Machine-learning estimates, not calculations

ML-predicted HSE06 predicts that substitutional Y on the Zr sublattice beside Li replacing a Hf atom in HfZrO4 (Pc) (an ordered alloy) (remark: shallow levels aren't counted) has a thermodynamic charge transition level (-2/-4) from the valence band of 1.92 eV. ML-estimated HSE06 gives the B_Ge-Sb_Ge complex in diamond-cubic Ge (Fd-3m) a binding energy (positive if they attract) (between neutral defects) of 1.09 eV. surrogate HSE06 predicts that I substituting C and migrating via a C vacancy, q = -1 in 4H-SiC has a rate-limiting migration barrier of 4.52 eV. surrogate HSE06 gives the B_In-Sc_Ga complex in CuAu-I ordered InGaAs2 (P-4m2) (an ordered alloy) an energy lowering upon pairing, B_In(0) + Sc_Ga(0) → B_In–Sc_Ga(0) of 0.17 eV. ML-predicted HSE06 predicts that the Al-on-Zn substitution adjacent to Sb at a site normally held by Zn in wurtzite ZnO (remark: shallow levels aren't counted) has a +4/+3 level relative to the VBM of 1.13 eV. surrogate HSE06 predicts that the Ca_Al-Se_O pair in sapphire (Al2O3) has a charge-conserving binding energy for Ca_Al(-1) + Se_O(0) → Ca_Al–Se_O(-1) of 0.16 eV. ML-HSE06 predicts that the Al_Zr substitutional defect as a nearest neighbour of a single Ta atom replacing Zr in monoclinic ZrO2 (P21/c) has a binding energy (positive if they attract) (Al_Zr(0) + Ta_Zr(+1) → Al_Zr–Ta_Zr(+1)) of 0.14 eV. ML-estimated HSE06 predicts that the nearest-neighbour pair of a single N atom replacing O and the N-on-O substitution in m-HfO2 (remark: shallow levels aren't counted) has a +6/+4 ionization level above the VBM of 0.49 eV. surrogate HSE06 predicts that a Zr_Ca substitution next to the F vacancy in fluorite CaF2 has a binding energy associated with Zr_Ca(0) + v_F(-1) → Zr_Ca–v_F(-1) of 0.79 eV. estimated r2SCAN predicts that interstitially diffusing Sn carrying total charge +4 in Sc2O3 (Ia-3) (bixbyite) has an activation energy for migration of 2.19 eV. ML-estimated HSE06 gives P_Ti bound to a nearest-neighbour Ti vacancy in charge state -3 in rutile TiO2 a long-range migration barrier of 2.04 eV. ML-predicted HSE06 gives the Ga_Si-Na_Ge pair in zinc-blende SiGe (an ordered alloy) a binding energy (attraction positive) for Ga_Si(-1) + Na_Ge(0) → Ga_Si–Na_Ge(-1) of 0.46 eV.